Surrogate-model predictions

ML-predicted HSE06 gives a Si-on-O antisite defect complexed with Si-site Na in quartz (SiO2) [P3221, #154] an E_b (neutral defects, energy cost of separating the pair) of 8.92 eV. ML-predicted HSE06 predicts that Hf-site Na complexed with Hf-site B in monoclinic HfO2 [P21/c, #14] has an E_b (Fermi energy at the conduction band edge, energy cost of separating the pair) of -0.47 eV. ML-estimated HSE06 gives Cl on O's site next to Zn on Zr's site in monoclinic ZrO2 [P21/c] an E_b ((Cl_O-Zn_Zr)[+4] formed from Cl_O[+3] + Zn_Zr[+1], energy cost of separating the pair) of 1.71 eV. ML-predicted HSE06 predicts that C on Si's site next to interstitial Co in diamond cubic Si [Fd-3m] has an E_b (Fermi energy at the valence band edge, energy cost of separating the pair) of -0.11 eV. surrogate HSE06 gives a Cu interstitial defect complexed with Ga-site Be in wurtzite GaN an E_b (Fermi energy at mid-gap, energy cost of separating the pair) of 1.38 eV. ML-HSE06 gives Ca on Ge's site next to interstitial Ni in rutile GeO2 [P42/mnm] an E_b ((Ca_Ge-Ni_i)[−1] formed from Ca_Ge[−2] + Ni_i[+1], energy cost of separating the pair) of 1.23 eV. ML-HSE06 predicts that Sc on Al's site next to a vacancy of Al in θ-Al2O3 [C2/m] has an E_b (Fermi energy at the conduction band edge, energy cost of separating the pair) of 0.19 eV. ML-predicted HSE06 predicts that a Ga-on-O antisite defect complexed with Ga-site Be in β-Ga2O3 [C2/m, #12] has an E_b ((Be_Ga-Ga_O)[+4] formed from Be_Ga[−1] + Ga_O[+5], energy cost of separating the pair) of 4.03 eV. ML-HSE06 predicts that a Cr interstitial defect complexed with C-site Ni in 4H-SiC has an E_b ((Ni_C-Cr_i)[−1] formed from Ni_C[−1] + Cr_i[0], energy cost of separating the pair) of 1.95 eV. estimated HSE06 gives substitutional Si complexed with substitutional Cd in cubic diamond (C) an E_b (Fermi energy at the valence band edge, energy cost of separating the pair) of 0.89 eV. surrogate HSE06 predicts that Mo on Al's site next to Sn on Al's site in wurtzite AlN [P63mc] has an E_b ((Mo_Al-Sn_Al)[−1] formed from Mo_Al[0] + Sn_Al[−1], energy cost of separating the pair) of 0.83 eV. ML-predicted HSE06 gives a K interstitial defect complexed with In-site Hf in c-In2O3 an E_b ((Hf_In-K_i)[+2] formed from Hf_In[+1] + K_i[+1], energy cost of separating the pair) of -0.29 eV. ML-predicted HSE06 predicts that Pd on Si's site next to Zn on Ge's site in zinc-blende SiGe [F-43m] (an ordered alloy) has an E_b ((Pd_Si-Zn_Ge)[−2] formed from Pd_Si[0] + Zn_Ge[−2], energy cost of separating the pair) of 0.34 eV. ML-predicted HSE06 predicts that a N interstitial defect complexed with As-site Te in CuAu-I ordered InGaAs2 [P-4m2, #115] (modeled as an ordered alloy) has an E_b ((Te_As-N_i)[+1] formed from Te_As[+1] + N_i[0], energy cost of separating the pair) of 0.04 eV. estimated HSE06 predicts that a N interstitial defect complexed with Zn-site Cu in zincite (ZnO) has an E_b (Fermi energy at the valence band edge, energy cost of separating the pair) of 0.57 eV.